Estimated by a model fitted to DFT

crystal, symmetry, case, method, result
HfZrO4, Pc, "Zn on Zr's site next to a vacancy of O, an ordered alloy", ML-HSE06, binding energy (positive = bound) for (Zn_{Zr}–V_{O})⁰ formed from Zn_{Zr}²⁻ + V_{O}²⁺ 1.74 eV
monoclinic hafnium oxide, -, Al_{Hf}-Mn_{Hf} complex, ML-HSE06, binding energy (positive = bound) for neutral pair from neutral constituents 0.87 eV
aluminum nitride, -, Se_{N}-Kᵢ complex, ML-HSE06, binding energy (positive = bound) for Fermi level at the valence band maximum -0.51 eV
romarchite (tin monoxide), -, F_{O}-Cuᵢ complex, ML-predicted HSE06, binding energy (positive = bound) for Fermi level at the valence band maximum -0.19 eV
4H-silicon carbide, P6₃mc, F_{Si}-Pd_{C} complex, ML-HSE06, binding energy (positive = bound) for neutral pair from neutral constituents 3.67 eV
silicon, -, Bi_{Si}-Coᵢ complex, surrogate HSE06, binding energy (positive = bound) for Fermi level in the middle of the gap -0.42 eV
cubic yttrium oxide, Ia3̄, Nᵢ-Niᵢ complex, ML-estimated HSE06, binding energy (positive = bound) for (Nᵢ–Niᵢ)⁻ formed from Nᵢ⁻ + Niᵢ⁰ 0.76 eV
bixbyite indium oxide, -, Na_{In}-Zn_{In} complex, ML-estimated HSE06, binding energy (positive = bound) for Fermi level at the conduction band minimum -0.69 eV
wurtzite GaN, P63mc, S on N's site next to interstitial F, ML-estimated HSE06, binding energy (positive = bound) for (S_{N}–Fᵢ)²⁺ formed from S_{N}⁺ + Fᵢ⁺ -0.28 eV
monoclinic ZrO2, P21/c, Sr on Zr's site next to Ta on Zr's site, ML-predicted HSE06, binding energy (positive = bound) for Fermi level in the middle of the gap 0.51 eV
cadmium telluride, -, C_{Te}-P_{Te} complex, ML-predicted HSE06, binding energy (positive = bound) for (C_{Te}–P_{Te})³⁻ formed from C_{Te}²⁻ + P_{Te}⁻ -0.4 eV
β-silicon nitride, -, Sc_{Si}-Ti_{Si} complex, surrogate HSE06, binding energy (positive = bound) for (Sc_{Si}–Ti_{Si})⁻ formed from Sc_{Si}⁻ + Ti_{Si}⁰ 0.08 eV
α-quartz silica, P3₂21, Se_{O}-Zr_{Si} complex, ML-HSE06, binding energy (positive = bound) for Fermi level at the valence band maximum 2.58 eV
alpha-Al2O3, R-3c, interstitial Cu next to interstitial Ni, ML-estimated HSE06, binding energy (positive = bound) for Fermi level at the valence band maximum -2.45 eV
A-lanthanum oxide, -, Coᵢ-Crᵢ complex, ML-HSE06, binding energy (positive = bound) for (Coᵢ–Crᵢ)⁺ formed from Coᵢ⁺ + Crᵢ⁰ 0.5 eV
IGZO, P2/m, "Fe_{Ga}-P_{In} complex, alloy in an ordered configuration", ML-HSE06, binding energy (positive = bound) for neutral pair from neutral constituents 0.69 eV
2H-MoS2, P63/mmc, I on S's site next to Nb on Mo's site, ML-estimated HSE06, binding energy (positive = bound) for neutral pair from neutral constituents 2.01 eV
germanium, -, Naᵢ-Oᵢ complex, surrogate HSE06, binding energy (positive = bound) for Fermi level at the valence band maximum 0.37 eV
zinc-blende Si₀.₅Ge₀.₅, -, "Lu_{Ge}-V_{Ge} complex, alloy in an ordered configuration", estimated HSE06, binding energy (positive = bound) for (Lu_{Ge}–V_{Ge})⁺ formed from Lu_{Ge}⁺ + V_{Ge}⁰ 1.55 eV
β-gallium oxide, C2/m, Na_{Ga}-Sr_{Ga} complex, surrogate HSE06, binding energy (positive = bound) for Fermi level in the middle of the gap -0.62 eV
indium phosphide, -, As_{In}-As_{In} complex, estimated HSE06, binding energy (positive = bound) for (As_{In}–As_{In})⁰ formed from As_{In}⁰ + As_{In}⁰ 0.36 eV
gallium phosphide, -, Ca_{Ga}-Zn_{Ga} complex, ML-predicted HSE06, binding energy (positive = bound) for (Ca_{Ga}–Zn_{Ga})⁻ formed from Ca_{Ga}⁻ + Zn_{Ga}⁻ + h⁺ 0.02 eV